Machine-learning estimates (not first-principles results).

With ML-r2SCAN meta-GGA, we obtain for a-Si₀.₈₂Y₀.₁₈O₀.₁₆N₁.₁₇ (remark: a learned potential made the glass) an εs of 10.8.
With ML-r2SCAN meta-GGA, we obtain for amorphous In92P5La3 oxide (remark: a learned potential made the glass) an εs of 15.9.
Calculations on amorphous Ta85Ga15 oxide with ML-r2SCAN meta-GGA (remark: a learned potential made the glass) yield an εs of 16.8.
With ML-r2SCAN meta-GGA, we obtain for amorphous Sn72Ni16Ga12 oxide (remark: a learned potential made the glass) an εs of 14.3.
With ML-r2SCAN meta-GGA, we obtain for a-Nb₂O₅-TiO₂-Ga₂O₃ (molar ratio 58.8:31.9:9.2) (remark: a learned potential made the glass) an εs of 22.8.
Calculations on a-SiO₂-MgO-Al₂O₃ (molar ratio 78.2:20.3:1.5) with ML-r2SCAN meta-GGA (remark: a learned potential made the glass) yield an εs of 4.95.
Calculations on a-Bi₂O₃-TiO₂ (molar ratio 60:40) with ML-r2SCAN meta-GGA (remark: a learned potential made the glass) yield an εs of 28.4.
Calculations on a-Ba₀.₄₇Si₀.₄₇Y₀.₀₆O₀.₇₅N₀.₅ with ML-r2SCAN meta-GGA (remark: a learned potential made the glass) yield an εs of 13.5.
With ML-r2SCAN meta-GGA, we obtain for a-Hf₀.₆₁Mg₀.₃₉O₀.₈₄N₀.₅₁ (remark: a learned potential made the glass) an εs of 19.2.
With ML-r2SCAN meta-GGA, we obtain for a-Hf₄₀S₃₃Se₂₇ (remark: a learned potential made the glass) an εs of 18.6.
With ML-r2SCAN meta-GGA, we obtain for a-SiO₂-GeO₂ (26 mol% GeO₂, balance SiO₂) (remark: a learned potential made the glass) an εs of 4.20.
With ML-r2SCAN meta-GGA, we obtain for amorphous Co67Al33 oxide (remark: a learned potential made the glass) an εs of 11.7.